Zn0.1875Cd0.5625Mg0.25Te/Cd0.6875Mg0.3125Te on Hg0.4375Zn0.5625Te(001)
functional: ML-HSE06 + SOC
remark: this method failed a lab check
hole barrier from the first layer into the second: 0.0 eV

crystalline V3Zr on amorphous Al2O3
functional: ML-r²SCAN
remark: a learned potential made the glass
unrelaxed work of separation: 3.9 J/m²

Li2TbYS4 (space group Cm), (001) surface
functional: ML-r2SCAN+rVV10
surface energy: 0.6 J/m²

InMg2PN4 (space group Pmn21), interstitial N
functional: ML-r2SCAN with HSE06 band edges
remark: further charges may be stable
transition level above valence band (0/-1): 2.4 eV

Ag3RbBr4 (102) (space group I-42m), from the bulk band edges
functional: ML-r2SCAN+rVV10
ionization potential: 5.7 eV

amorphous alumina–largely disordered CrHf interface
functional: ML-r²SCAN
remark: a learned potential made the glass; this method failed a lab check
effective work function: 3.5 eV

In5Y3Ba3 (10-1) (space group P2/c)
functional: ML-RPBE
work function: 2.6 eV

copper (001) on top of copper aluminum oxide (01−12) (delafossite structure)
functional: ML-r2SCAN+rVV10 with HSE06 band edges
electron barrier: 1.6 eV

gallium oxide (100) [C2/m] on ZnO2H2 (001) [P212121]
functional: ML-r2SCAN+rVV10
remark: this method failed a lab check
work of separation: 1.1 J/m²

WLi4O5 (space group P-1), vanadium-on-W substitution
functional: ML-DD-RSH-CAM
remark: further charges may be stable
transition level above valence band (0/-1): 2.7 eV

dimolybdenum nitride/diamond (100) interface
functional: ML-r2SCAN with HSE06 band edges
remark: this method failed a lab check
electron barrier: 4.3 eV

Fe2AsP3 (space group Pm)
functional: ML-r2SCAN and r2SCAN+rVV10
static permittivity: 31

amorphous Sb71Al18B11 oxide
functional: ML-r2SCAN+rVV10
remark: a learned potential made the glass
formation energy: -1.8 eV/atom

Ac4Se3SBr4 (space group C2/m)
functional: ML-HSE06
estimated band gap: 3.4 eV

monolayer SnSe on ZrN(100)
functional: ML-r2SCAN+rVV10
unrelaxed work of separation: 1.3 J/m²

Ni6Ti6N2O (space group P312)
functional: ML-r²SCAN
remark: without LO-TO splitting
top optical phonon: 642 cm⁻¹

platinum (111) contact to antimonene monolayer
functional: ML-r2SCAN+rVV10 with HSE06 band edges
remark: this method failed a lab check
electron barrier: 1.0 eV

amorphous silica–ruthenium interface
functional: ML-r²SCAN
remark: a learned potential made the glass; this method failed a lab check
effective work function: 4.4 eV

Cs6SiTcF14 (space group P-3)
functional: ML-HSE06
estimated band gap: 4.5 eV

nickel nitride (0001) [P6322] on thallium fluoride (001) [Pbcm]
functional: ML-r2SCAN+rVV10
remark: this method failed a lab check
work of separation: 1.1 J/m²

Zr2HfO6 (space group Pca21)
functional: ML-r²SCAN
bulk modulus: 200 GPa

amorphous Si60Y40 oxynitride with 40% N
functional: ML-r2SCAN+rVV10
remark: a learned potential made the glass
formation energy: -2.5 eV/atom

Al3Ni4Zr (space group I4/mmm)
functional: ML-r²SCAN
bulk modulus: 166 GPa

ZnAuNbSc (space group Pmmm)
functional: ML-r²SCAN
plasma frequency: 4.4 eV